# Properties predicted by machine learning for real and hypothetical materials (not simulated directly)

Compound & Theory & Remark & Gravimetric density [g cm⁻³] \\
\hline
amorphous Si-B-O-N (cation ratio Si:B = 87:13, N/(N+O) = 0.27) & ML-r2SCAN+rVV10 & a learned potential made the glass & 2.38 \\
amorphous LaTiScOx (La:Ti:Sc = 57:34:9) & ML-r2SCAN+rVV10 & a learned potential made the glass & 5.44 \\
amorphous Sn57Al31Co7Zn5 oxide & ML-r2SCAN+rVV10 & a learned potential made the glass & 5.69 \\
amorphous Ta69Co20B11 & ML-r2SCAN & a learned potential made the glass & 14.97 \\
amorphous Sc–Ga–Te–Se (31 at.% Sc, 16 at.% Ga, 40 at.% Te and 13 at.% Se) & ML-r2SCAN+rVV10 & a learned potential made the glass & 4.91 \\
amorphous LaNbYOx (La:Nb:Y = 64:23:13) & ML-r2SCAN+rVV10 & a learned potential made the glass & 5.84 \\
amorphous Al-B-O-N (cation ratio Al:B = 66:34, N/(N+O) = 0.2) & ML-r2SCAN+rVV10 & a learned potential made the glass & 2.79 \\
amorphous As–Sb–Se–S (46 at.% As, 12 at.% Sb, 10 at.% Se and 32 at.% S) & ML-r2SCAN+rVV10 & a learned potential made the glass & 4.09 \\
amorphous Co–Fe–B (62 at.% Co, 23 at.% Fe and 15 at.% B) & ML-r2SCAN & a learned potential made the glass & 8.21 \\
amorphous Si47Sr35Al18 oxide & ML-r2SCAN+rVV10 & a learned potential made the glass & 3.30 \\
amorphous Mo67Zn33 oxide & ML-r2SCAN+rVV10 & a learned potential made the glass & 5.06 \\
amorphous TaBiPbOx (Ta:Bi:Pb = 43:38:19) & ML-r2SCAN+rVV10 & a learned potential made the glass & 8.30 \\